Predictions of a model fitted to DFT for known or invented materials.

[ML-HSE06+SOC] Cd₀.₅Mg₀.₅Te–Cd₀.₁₂₅Mg₀.₈₇₅Te heterointerface on CdTe(001) (remark: this method failed a lab check): VBO (Cd₀.₅Mg₀.₅Te relative to Cd₀.₁₂₅Mg₀.₈₇₅Te) = 0.25 eV
[ML-HSE06+SOC] In₀.₈₁₂₅Al₀.₁₈₇₅As–In₀.₇₅Al₀.₂₅P heterointerface on InP(001) (remark: this method failed a lab check): VBO (In₀.₈₁₂₅Al₀.₁₈₇₅As relative to In₀.₇₅Al₀.₂₅P) = 0.48 eV
[ML-HSE06+SOC] Si₀.₇₈₁₂₅Ge₀.₂₁₈₇₅–Si₀.₅₉₃₇₅Ge₀.₄₀₆₂₅ heterointerface on GaAs(110) (remark: this method failed a lab check): VBO (Si₀.₇₈₁₂₅Ge₀.₂₁₈₇₅ relative to Si₀.₅₉₃₇₅Ge₀.₄₀₆₂₅) = -0.10 eV
[ML-HSE06+SOC] Si₀.₀₉₃₇₅Ge₀.₉₀₆₂₅–Si₀.₀₆₂₅Ge₀.₉₃₇₅ heterointerface on Si(001) (remark: this method failed a lab check): VBO (Si₀.₀₉₃₇₅Ge₀.₉₀₆₂₅ relative to Si₀.₀₆₂₅Ge₀.₉₃₇₅) = -0.03 eV
[ML-HSE06+SOC] GaAs₀.₉₃₇₅Sb₀.₀₆₂₅–Al₀.₃₇₅Ga₀.₆₂₅As heterointerface on Si₀.₈₇₅Ge₀.₁₂₅(001) (remark: this method failed a lab check): VBO (GaAs₀.₉₃₇₅Sb₀.₀₆₂₅ relative to Al₀.₃₇₅Ga₀.₆₂₅As) = 0.34 eV
[ML-HSE06+SOC] In₀.₉₃₇₅Al₀.₀₆₂₅As–InP heterointerface on GaAs(001) (remark: this method failed a lab check): VBO (In₀.₉₃₇₅Al₀.₀₆₂₅As relative to InP) = 0.59 eV
[ML-HSE06+SOC] In₀.₁₈₇₅Ga₀.₈₁₂₅Sb–InAs₀.₈₇₅Sb₀.₁₂₅ heterointerface on InAs(001) (remark: this method failed a lab check): VBO (In₀.₁₈₇₅Ga₀.₈₁₂₅Sb relative to InAs₀.₈₇₅Sb₀.₁₂₅) = 0.52 eV
[ML-HSE06+SOC] Al0.5625Ga0.4375As0.6875Sb0.3125/GaAs0.8125P0.1875 on GaAs(001) (remark: this method failed a lab check): VBO (Al₀.₅₆₂₅Ga₀.₄₃₇₅As₀.₆₈₇₅Sb₀.₃₁₂₅ relative to GaAs₀.₈₁₂₅P₀.₁₈₇₅) = 0.29 eV
[ML-HSE06+SOC] Zn₀.₂₅Mg₀.₇₅S₀.₈₁₂₅Se₀.₁₈₇₅–Ge heterointerface on GaAs(001) (remark: this method failed a lab check): VBO (Zn₀.₂₅Mg₀.₇₅S₀.₈₁₂₅Se₀.₁₈₇₅ relative to Ge) = -2.39 eV
[ML-HSE06+SOC] Al₀.₈₇₅Ga₀.₁₂₅P–Si₀.₈₇₅Ge₀.₀₆₂₅Sn₀.₀₆₂₅ heterointerface on GaAs(001) (remark: this method failed a lab check): VBO (Al₀.₈₇₅Ga₀.₁₂₅P relative to Si₀.₈₇₅Ge₀.₀₆₂₅Sn₀.₀₆₂₅) = -0.81 eV
[ML-HSE06+SOC] In0.75Ga0.25Sb/In0.875Al0.0625Ga0.0625Sb on In0.625Ga0.375As(001) (remark: this method failed a lab check): VBO (In₀.₇₅Ga₀.₂₅Sb relative to In₀.₈₇₅Al₀.₀₆₂₅Ga₀.₀₆₂₅Sb) = 0.00 eV
[ML-HSE06+SOC] GaAs–Al₀.₂₅Ga₀.₇₅As₀.₆₂₅Sb₀.₃₇₅ heterointerface on InAs(001) (remark: this method failed a lab check): VBO (GaAs relative to Al₀.₂₅Ga₀.₇₅As₀.₆₂₅Sb₀.₃₇₅) = -0.01 eV
[ML-HSE06+SOC] In₀.₇₅Ga₀.₂₅As₀.₅₆₂₅P₀.₄₃₇₅–InAs heterointerface on InP(001) (remark: this method failed a lab check): VBO (In₀.₇₅Ga₀.₂₅As₀.₅₆₂₅P₀.₄₃₇₅ relative to InAs) = -0.30 eV
[ML-HSE06+SOC] Al₀.₀₆₂₅Ga₀.₉₃₇₅As–In₀.₃₁₂₅Al₀.₅Ga₀.₁₈₇₅P heterointerface on GaAs(110) (remark: this method failed a lab check): VBO (Al₀.₀₆₂₅Ga₀.₉₃₇₅As relative to In₀.₃₁₂₅Al₀.₅Ga₀.₁₈₇₅P) = 0.69 eV
[ML-HSE06+SOC] In₀.₃₁₂₅Ga₀.₆₈₇₅P–InP heterointerface on GaAs(001) (remark: this method failed a lab check): VBO (In₀.₃₁₂₅Ga₀.₆₈₇₅P relative to InP) = -0.12 eV
[ML-HSE06+SOC] GaAs₀.₁₂₅Sb₀.₈₇₅–AlAs₀.₁₂₅Sb₀.₈₇₅ heterointerface on In₀.₈₇₅Al₀.₁₂₅As(001) (remark: this method failed a lab check): VBO (GaAs₀.₁₂₅Sb₀.₈₇₅ relative to AlAs₀.₁₂₅Sb₀.₈₇₅) = 0.45 eV
[ML-HSE06+SOC] Al₀.₉₃₇₅Ga₀.₀₆₂₅As₀.₅P₀.₅–AlP heterointerface on GaAs(110) (remark: this method failed a lab check): VBO (Al₀.₉₃₇₅Ga₀.₀₆₂₅As₀.₅P₀.₅ relative to AlP) = 0.23 eV
[ML-HSE06+SOC] CdS0.4375Se0.5625/GaSb on AlAs0.125Sb0.875(001) (remark: this method failed a lab check): VBO (CdS₀.₄₃₇₅Se₀.₅₆₂₅ relative to GaSb) = -1.57 eV
[ML-HSE06+SOC] In₀.₆₂₅Al₀.₃₇₅As₀.₉₃₇₅Sb₀.₀₆₂₅–In₀.₇₅Ga₀.₂₅As heterointerface on AlSb(001) (remark: this method failed a lab check): VBO (In₀.₆₂₅Al₀.₃₇₅As₀.₉₃₇₅Sb₀.₀₆₂₅ relative to In₀.₇₅Ga₀.₂₅As) = -0.10 eV
[ML-HSE06+SOC] AlAs₀.₉₃₇₅P₀.₀₆₂₅–AlAs₀.₃₁₂₅P₀.₆₈₇₅ heterointerface on InP(001) (remark: this method failed a lab check): VBO (AlAs₀.₉₃₇₅P₀.₀₆₂₅ relative to AlAs₀.₃₁₂₅P₀.₆₈₇₅) = 0.13 eV
[ML-HSE06+SOC] Cd₀.₅₆₂₅Mg₀.₄₃₇₅S₀.₈₇₅Te₀.₁₂₅–In₀.₁₈₇₅Ga₀.₈₁₂₅As₀.₉₃₇₅Sb₀.₀₆₂₅ heterointerface on InP(001) (remark: this method failed a lab check): VBO (Cd₀.₅₆₂₅Mg₀.₄₃₇₅S₀.₈₇₅Te₀.₁₂₅ relative to In₀.₁₈₇₅Ga₀.₈₁₂₅As₀.₉₃₇₅Sb₀.₀₆₂₅) = -1.36 eV
[ML-HSE06+SOC] In₀.₁₈₇₅Ga₀.₈₁₂₅P–Al₀.₁₈₇₅Ga₀.₈₁₂₅As₀.₁₂₅P₀.₈₇₅ heterointerface on GaAs(001) (remark: this method failed a lab check): VBO (In₀.₁₈₇₅Ga₀.₈₁₂₅P relative to Al₀.₁₈₇₅Ga₀.₈₁₂₅As₀.₁₂₅P₀.₈₇₅) = -0.01 eV
[ML-HSE06+SOC] In₀.₃₇₅Ga₀.₆₂₅As–ZnSe₀.₉₃₇₅Te₀.₀₆₂₅ heterointerface on GaAs(001) (remark: this method failed a lab check): VBO (In₀.₃₇₅Ga₀.₆₂₅As relative to ZnSe₀.₉₃₇₅Te₀.₀₆₂₅) = 0.90 eV
[ML-HSE06+SOC] InAs–In₀.₃₇₅Al₀.₆₂₅As₀.₅₆₂₅Sb₀.₄₃₇₅ heterointerface on In₀.₁₂₅Al₀.₈₇₅Sb(001) (remark: this method failed a lab check): VBO (InAs relative to In₀.₃₇₅Al₀.₆₂₅As₀.₅₆₂₅Sb₀.₄₃₇₅) = -0.08 eV